monoclinic BiNdTe₃ (P2₁/m, monoclinic) by ML-r2SCAN+rVV10 => electron effective mass 0.45 m0